# Machine-learning estimates for materials that may not exist (not calculations)

crystal	symmetry	functional	plasma frequency [eV]
Ag4Cu2Al intermetallic	R-3m	ML-r2SCAN	7.63
zirconium nickel boride (Zr3Ni19B10)	C2/m	ML-r2SCAN	2.40
Tm2Au2In intermetallic	P4_2/mnm	ML-r2SCAN	3.60
Zr2NiSn2Sb4	P4/mmm	ML-r2SCAN+rVV10	4.31
Mn6Si2B	P-62m	ML-r2SCAN	3.23
lanthanum palladium tin germanide (LaPdSnGe2)	I-4m2	ML-r2SCAN	4.06
nickel iridium platinum oxide (Ni3IrPt2O11)	C2/m	ML-r2SCAN+U	1.23
LaMgPd6 intermetallic	P4/mmm	ML-r2SCAN	3.87
Mg4IrGa intermetallic	I4/mcm	ML-r2SCAN	4.64
lutetium yttrium antimonide (LuYSb)	I4/mmm	ML-r2SCAN	3.31
Sc6AsSe2S3	P4/mmm	ML-r2SCAN	4.54
yttrium nickel zinc silicide (YNiZnSi2)	I-4m2	ML-r2SCAN	4.45
Hf5Cu4In intermetallic	P4/mmm	ML-r2SCAN	3.33
iron palladium telluride (FePd2Te6)	C2/m	ML-r2SCAN+rVV10	2.94
Nb2PtSn intermetallic	P4/mmm	ML-r2SCAN	5.12
MgPd14Ag intermetallic	Amm2	ML-r2SCAN	4.35